Estimates for ideal, clean interfaces

| Compound | Functional | Remark | Result |
|---|---|---|---|
| WSi$_2$ (001) on top of MgTe$_2$ (100) | ML-r2SCAN+rVV10 | this method failed a lab check: work of separation | ideal work of separation (W$_{sep}$) 0.91 J/m2 |
| SrHg (110) on top of Ti$_2$GaC (0001) | ML-r2SCAN+rVV10 | - | ideal work of separation (W$_{sep}$) 2.3 J/m2 |
| F-43m CdSe(110) on Fm-3m SnF3(110) | ML-r2SCAN+rVV10 | - | ideal work of separation (W$_{sep}$) 0.35 J/m2 |
| P-6m2 MoP(0001) on Fm-3m NiSi2(111) | ML-r2SCAN+rVV10 | - | ideal work of separation (W$_{sep}$) 4.3 J/m2 |
| VH$_2$ (111) on top of TiGe$_2$ (111) | ML-r2SCAN+rVV10 | - | ideal work of separation (W$_{sep}$) 1.77 J/m2 |
| Zr (0001) on top of NaF (100) | ML-r2SCAN+rVV10 | this method failed a lab check: work of separation | ideal work of separation (W$_{sep}$) 0.55 J/m2 |
| FeCo (110) on top of BaBr$_2$ (100) | ML-r2SCAN+rVV10 | this method failed a lab check: work of separation | ideal work of separation (W$_{sep}$) 0.69 J/m2 |
| TaSb$_2$ (001) on top of Pb (111) | ML-r2SCAN+rVV10 | - | ideal work of separation (W$_{sep}$) 1.66 J/m2 |
| Pb (100) (Fm-3m)/BaSnF6 (11-20) (R-3) interface | ML-r2SCAN+rVV10 | this method failed a lab check: work of separation | ideal work of separation (W$_{sep}$) 0.32 J/m2 |
| Pm-3n Nb3Te(110) on Fd-3m Si(110) | ML-r2SCAN+rVV10 | this method failed a lab check: work of separation | ideal work of separation (W$_{sep}$) 4.77 J/m2 |
| Cd(0001) on NaCl(110) (rock salt structure) | ML-r2SCAN+rVV10 | this method failed a lab check: a work of adhesion's change between two substrates | separation work 0.34 J/m2 |
| CoGa$_3$ (001) on top of In$_4$Se$_3$ (010) | ML-r2SCAN+rVV10 | this method failed a lab check: work of separation | ideal work of separation (W$_{sep}$) 0.97 J/m2 |
| VRh$_3$ (110) on top of Au (111) | ML-r2SCAN+rVV10 | - | ideal work of separation (W$_{sep}$) 3.32 J/m2 |
| P6/mmm LaCu2(10-11) on P-1 Nb2Se9(010) | ML-r2SCAN+rVV10 | this method failed a lab check: work of separation | ideal work of separation (W$_{sep}$) 2.03 J/m2 |
| P6/mmm LaGa2(0001) on P21/c XeF3(10-1) | ML-r2SCAN+rVV10 | this method failed a lab check: work of separation | ideal work of separation (W$_{sep}$) 10.39 J/m2 |
| Ce (001)/VSi$_2$ (0001) interface | ML-r2SCAN+rVV10 | this method has passed no lab check, and failed one on pairs that react | separation work 2.97 J/m2 |
| V$_2$GaC (0001) on top of TaN (11-20) (P-6m2) | ML-r2SCAN+rVV10 | - | ideal work of separation (W$_{sep}$) 4.85 J/m2 |
| ScPt$_3$ (100) on top of ScSe (100) | ML-r2SCAN+rVV10 | - | ideal work of separation (W$_{sep}$) 3.17 J/m2 |
| Im-3m Cs(110) on Cmcm Pd3S(001) | ML-r2SCAN+rVV10 | - | ideal work of separation (W$_{sep}$) 1.29 J/m2 |
| Ta$_5$Si$_3$ (110) on top of TbNiSb (110) | ML-r2SCAN+rVV10 | this method failed a lab check: work of separation | ideal work of separation (W$_{sep}$) 3.04 J/m2 |
| ZnSnO$_3$ (11-20) on top of Si$_3$Ge (112) [diamond structure (110)] | ML-r2SCAN+rVV10 | - | ideal work of separation (W$_{sep}$) 2.95 J/m2 |
| Zr$_3$Ge (100) on top of Al (100) | ML-r2SCAN+rVV10 | - | ideal work of separation (W$_{sep}$) 3.15 J/m2 |
| P-6m2 TaN(10-11) on I41/amd Mo2N(100) | ML-r2SCAN+rVV10 | - | ideal work of separation (W$_{sep}$) 4.04 J/m2 |
| Hf$_3$Si$_2$ (110) on top of AlInAs$_2$ (100) [zincblende (110)] | ML-r2SCAN+rVV10 | this method failed a lab check: work of separation | ideal work of separation (W$_{sep}$) 2.59 J/m2 |